Machine-learning estimates, not calculations

cubic RhSi(110)/cubic NiSi2(110) stack
functional: estimated r2SCAN+rVV10
ideal work of separation: 2.41 J/m²

F-43m GaP(100) on C2/c Ta2O5(110)
functional: estimated r2SCAN+rVV10
ideal work of separation: 0.95 J/m²

hexagonal LaBr3(10-10)/monoclinic VS4(11-1) stack
functional: estimated r2SCAN+rVV10
ideal work of separation: 0.31 J/m²

tetragonal Hf3Ge2(111)/orthorhombic MgSiN2(100) stack
functional: estimated r2SCAN+rVV10
remark: this method failed a lab check: work of separation
ideal work of separation: 2.8 J/m²

tetragonal Sn(100)/orthorhombic Ba2ZnBi2(110) stack
functional: estimated r2SCAN+rVV10
remark: this method failed a lab check: work of separation
ideal work of separation: 0.81 J/m²

cubic Li(100)/cubic LaZn(110) stack
functional: estimated r2SCAN+rVV10
ideal work of separation: 1.15 J/m²

hexagonal Ta5N6(0001)/hexagonal WSe2(0001) stack
functional: estimated r2SCAN+rVV10
remark: this method failed a lab check: work of separation
ideal work of separation: 1.58 J/m²

orthorhombic PtSi(101)/tetragonal Ba2HfS4(110) stack
functional: estimated r2SCAN+rVV10
remark: this method failed a lab check: work of separation
ideal work of separation: 1.19 J/m²

rhombohedral CdCl2(0001)/cubic Mg2Si(111) stack
functional: estimated r2SCAN+rVV10
ideal work of separation: 0.28 J/m²

Fm-3m CsF(100) on P-62m SrAs(10-10)
functional: estimated r2SCAN+rVV10
ideal work of separation: 0.68 J/m²

cubic Co2FeAl(110)/tetragonal NbP(103) stack
functional: estimated r2SCAN+rVV10
ideal work of separation: 3.37 J/m²

hexagonal SrAg5(10-10)/rhombohedral Ca2PI(0001) stack
functional: estimated r2SCAN+rVV10
remark: this method failed a lab check: work of separation
ideal work of separation: 0.38 J/m²

rhombohedral Sr2NBr(10-14)/cubic LiZnN(110) stack
functional: estimated r2SCAN+rVV10
ideal work of separation: 0.96 J/m²

hexagonal PtSn(10-11)/orthorhombic Pd3Te2(110) stack
functional: estimated r2SCAN+rVV10
ideal work of separation: 2.19 J/m²

trigonal TiSe2(0001)/trigonal HfS2(0001) stack
functional: estimated r2SCAN+rVV10
remark: this method failed a lab check: work of separation
ideal work of separation: 0.33 J/m²

tetragonal Pa(101)/InSe(0001) [P63/mmc] stack
functional: estimated r2SCAN+rVV10
remark: this method failed a lab check: work of separation
ideal work of separation: 2.16 J/m²